Neural-network predictions for possibly hypothetical materials.

When Ag3 Rh3 S4 Se2 (No. 2) is calculated with ML-HSE06 hybrid DFT, the electronic dielectric constant is 12.3.